## zinc-blende BeTe(110) with a cubic PbS(100) overlayer
ML-r²SCAN+rVV10 results
remark: this method failed a lab check
W_sep: 0.3 J/m^2

## orthorhombic BaAg2(011) with a fcc Al(111) overlayer
ML-r²SCAN+rVV10 results
remark: this method failed a lab check
W_sep: 1.3 J/m^2

## SnSe(100) [Pnma] with a bcc Li(110) overlayer
ML-r²SCAN+rVV10 results
remark: this method failed a lab check
W_sep: 1.2 J/m^2

## Cmcm La3TaO7(110) on P63/mmc Ru(0001)
ML-r²SCAN+rVV10 results
remark: this method failed a lab check
W_sep: 1.4 J/m^2

## orthorhombic VB(010) with a tetragonal Nb4O5(100) overlayer, lattice match 2
ML-r²SCAN+rVV10 results
remark: this method failed a lab check
W_sep: 4.7 J/m^2

## orthorhombic Sb2S3(100) with an orthorhombic SrH2(100) overlayer
ML-r²SCAN+rVV10 results
remark: this method failed a lab check
W_sep: 0.6 J/m^2

## I4/mcm V5Si3(100) on Ia-3 Lu2O3(110)
ML-r²SCAN+rVV10 results
remark: this method failed a lab check
W_sep: 2.2 J/m^2

## orthorhombic LiB3O5(100) with a cubic LiCl(100) overlayer
ML-r²SCAN+rVV10 results
remark: this method failed a lab check
W_sep: 0.4 J/m^2